Surrogate-model predictions

- HfO2 (space group Pca21), K_Hf-Mg_Hf complex: estimated HSE06 equilibrium binding energy at mid-gap -0.65 eV
- θ-Al2O3, substitutional C on the O sublattice paired with Fe replacing an Al atom: estimated HSE06 defect-pair binding energy for C_O(-2) + Fe_Al(-1) → C_O–Fe_Al(-3) -0.8 eV
- 3C-SiC, F at an interstitial site with O occupying one C site as its nearest neighbour: ML-estimated HSE06 pair binding energy (O_C(+2) + F_i(-1) → O_C–F_i(+1)) 2.79 eV
- beta-Ga2O3, I in place of one O atom next to a Cu atom at an interstitial site: ML-estimated HSE06 binding energy (positive if they attract) (I_O(+2) + Cu_i(+2) → I_O–Cu_i(+4)) -0.85 eV
- wurtzite GaN, complex of substitutional Ga on the N sublattice and substitutional Na on the Ga sublattice: ML-predicted HSE06 pair binding energy at total charge +2 5.12 eV